Approximate values: calculated results with some random noise added.

In approximate DFT-r2SCAN, the trap level E$_{t}$ − E$_{v}$ (0/-) associated with Cl on Se's site next to Re on W's site in 2H-WSe2 (P63/mmc) (remark: at or just beyond a band edge in HSE06) is about 0.91 eV.
This section concerns Tl in place of Ge or Si at the interface of Si on Si0.75Ge0.25(001) (1.66×10¹⁴ per cm²) (remark: the alloy is an ordered stand-in), whose energy for Si-site substitution in the Si$_{0.75}$Ge$_{0.25}$ interior with respect to the main interfacial site in approximate DFT-HSE06 is 0.02 eV.
For reference, the approximate DFT-HSE06 E$_{b}$ for neutral pair from neutral constituents (energy released on pairing) for substitutional N on the O site neighboring substitutional Al on the Si site in zircon-type hafnium(IV) silicate is 1.22 eV.
With approximate DFT-r2SCAN, the segregation energy relative to bulk silicon for interfacial Na_i in Si$_{0.75}$Ge$_{0.25}$/Si(001) (1.69×10¹⁴/cm²) (remark: the alloy is an ordered stand-in) is about -0.17 eV.
For Sn incorporated on Al or Ga sites at the Al$_{0.25}$Ga$_{0.75}$N/GaN(0001) heterojunction interface (0.95×10¹⁴/cm²), the segregation energy E$_{seg}$ from the Al$_{0.25}$Ga$_{0.75}$N interior expected from approximate DFT-r2SCAN is about -0.08 eV.
System: substitutional Si on the Ga site neighboring substitutional P on the N site in wurtzite gallium mononitride; functional: approximate DFT-r2SCAN; E$_{rel}$ (lowest found at r = 4.54 Å, q = +1, zero at the nearest pair): about -0.10 eV.
Note that the approximate DFT-r2SCAN migration energy (E$_{m}$) for three-dimensional transport for C interstitial migration in rock-salt magnesium monoxide (q=0, unpaired electrons: 2) is about 2.90 eV.
According to approximate r2SCAN+rVV10 with HSE06 band edges, the conduction-band edge of TeO$_{2}$ above that of MgGeO$_{3}$ for P41212 TeO2(110) on C2/c MgGeO3(11-1) equals 0.55 eV.
At the approximate DFT-HSE06 level, the segregation energy relative to bulk silicon for Be incorporated on Ge or Si sites at the boundary between the Ge layer and the underlying Si(110) (1.59×10¹⁴/cm²) is about -1.19 eV.
When a missing O atom neighboring substitutional N on the O site in monoclinic zirconium(IV) oxide (remark: the host may rearrange around N_O–v_O(+7); N_O–v_O(+7) may not be converged) is treated with approximate PBE0, the E$_{b}$ for N$_{\mathrm{O}}^{•••••}$ + v$_{\mathrm{O}}^{••}$ ⇌ (N$_{\mathrm{O}}$-v$_{\mathrm{O}}$)$^{•••••••}$ (energy released on pairing) is -0.86 eV.
The approximate DFT-HSE06 value of the migration energy barrier E$_{m}$ parallel to the (0 0 1) plane for Cu interstitial migration in wurtzite beryllium monoxide (q=+1) is 0.34 eV.
In the case of As_Si at the a-Ti$_{0.50}$Si$_{0.50}$/Si contact (plane 3, site 1, 4 Si neighbours, sample 14), the electron SBH shift from approximate HSE06 with spin–orbit coupling is -0.12 eV.
Approximate DFT-r2SCAN puts the upper limit of the migration energy for three-dimensional diffusion for B interstitial migration in rutile tin(IV) oxide (q=+3) at about 2.22 eV.
With the approximate r2SCAN+rVV10 functional, the work of separation (WoS) for tetragonal WSi$_{2}$(001) deposited on tetragonal CdZnTe$_{2}$(001) [zincblende (100)] (remark: this method failed a lab check: work of separation) works out to about 1.33 J m-2.
The approximate DFT-HSE06 E$_{b}$ for neutral pair from neutral constituents (energy released on pairing) for substitutional La on the Al site neighboring substitutional Cl on the O site in alpha-aluminum(III) oxide is 0.66 eV.
